Estimated by a model fitted to DFT

According to ML-predicted DFT-HSE06, an interstitial vanadium atom next to an oxygen self-interstitial in alpha-Al2O3 (No. 167) has an E_bind (energy cost of separating the pair) for neutral pair from neutral constituents of 4.87 eV. At the estimated HSE06 level, carbon on the silicon site paired with a fluorine atom at an interstitial site in 3C-SiC (F-43m) shows a binding energy of the pair in charge state +1 of 1.24 eV. According to ML-HSE06, aluminum in place of one zinc atom next to substitutional yttrium on the gallium sublattice in InGaZnO4 (P2/m) (an ordered alloy) has a binding energy for E_F pinned at mid-gap of 0.07 eV. According to surrogate HSE06, the Si-on-N substitution and the Fe_Ga substitutional defect side by side in wurtzite GaN (remark: shallow levels aren't counted) has a +2/+1 level below the conduction band minimum of 2.46 eV. According to ML-HSE06, interstitial chromium beside a sodium atom occupying a silicon site in α-quartz SiO2 (remark: shallow levels aren't counted) has a -2/-3 level below the conduction band minimum of 0.57 eV. According to ML-estimated HSE06, the nearest-neighbour pair of substitutional B on the In site and the C-on-In substitution in bixbyite In2O3 has a binding energy evaluated at the host's own trapped hole's level of 0.72 eV. At the ML-HSE06 level, Sc on Hf's site next to W on Hf's site in HfO2 (Pca21) (remark: shallow levels aren't counted) shows a (+2/+1) level measured from the valence band maximum of 0.42 eV. According to ML-estimated r2SCAN, Fe atom at an interstitial site, q = +3 in GeO2 (P42/mnm) (rutile) has a long-range migration barrier of 0.94 eV. At the estimated HSE06 level, Al replacing a C atom paired with Cu on the C site in diamond shows a binding energy when E_F lies at the conduction band's bottom of -0.9 eV. According to ML-HSE06, Li replacing a Ga atom beside In at a Ga site in β-Ga2O3 has an energy released by the reaction In_Ga(0) + Li_Ga(0) → In_Ga–Li_Ga(0) of 0.08 eV. According to ML-estimated HSE06, the nearest-neighbour configuration of interstitial Cr and one Sb atom in place of a host Ga atom in zinc-blende GaAs (remark: shallow levels aren't counted) has a distance of the +2/+1 level below the conduction band of 0.14 eV. According to surrogate HSE06, C on the Hf sublattice immediately neighbouring As substituting for Zr in Hf0.5Zr0.5O2 in hafnia's polar orthorhombic form, with Hf and Zr in alternate (001) planes (remark: shallow levels aren't counted) has a ε(-5/-7) measured down from the conduction band edge of 0.18 eV. At the ML-predicted r2SCAN level, vacancy-assisted Cl on N sites (with V_N) in the +3 charge state in orthorhombic Si2N2O shows a rate-limiting migration barrier of 4.38 eV. According to ML-estimated HSE06, interstitial Fe neighboring interstitial vanadium in cubic BN (F-43m) (remark: shallow levels aren't counted) has a transition level above valence band (+1/0) of 4.24 eV. At the ML-HSE06 level, a complex of potassium replacing a zinc atom and silicon substituting for zinc in wurtzite ZnO shows a binding energy (positive if they attract) (between neutral defects) of 3.71 eV. At the surrogate r2SCAN level, Br_int in the -1 charge state in SnO2 (P42/mnm) (rutile) shows an activation energy for migration of 0.34 eV. At the ML-HSE06 level, Ca on Zr's site next to a vacancy of Zr in baddeleyite (ZrO2) shows a binding energy (positive if they attract) (Ca_Zr(0) + v_Zr(0) → Ca_Zr–v_Zr(0)) of 1.23 eV. At the ML-predicted HSE06 level, a complex of Cd on the Zr sublattice and one C atom in place of a host O atom at nearest-neighbour separation in zircon-type ZrSiO4 shows a binding energy for C_O(-1) + Cd_Zr(-2) → C_O–Cd_Zr(-3) of -0.6 eV. According to surrogate HSE06, a single Ga atom replacing In adjacent to substitutional N on the P site in zinc-blende InP has a Fermi-level-dependent binding energy at mid-gap of -0.11 eV. According to ML-r2SCAN, the As_Al–V_Al complex, q = -1 in wurtzite AlN has a migration barrier of 3.03 eV. At the ML-HSE06 level, the Zn_Ti substitutional defect and Nb substituting for Ti side by side in anatase TiO2 (remark: shallow levels aren't counted) shows a charge transition level (+2/+1) below the conduction band minimum of 3.03 eV. At the ML-HSE06 level, the silicon vacancy next to interstitial potassium in silicon (remark: shallow levels aren't counted) shows a ε(+1/0) − E_V of 0.24 eV. At the estimated HSE06 level, Sn substituting for W adjacent to one Ta atom in place of a host W atom in 2H-WSe2 (P63/mmc) shows a complex binding energy, Sn_W(-1) + Ta_W(-1) → Sn_W–Ta_W(-2) of -0.48 eV. According to ML-estimated HSE06, Mg on La's site next to Sn on Al's site in rhombohedral LaAlO3 has an association energy for Mg_La(-1) + Sn_Al(+1) → Mg_La–Sn_Al(0) of 0.37 eV.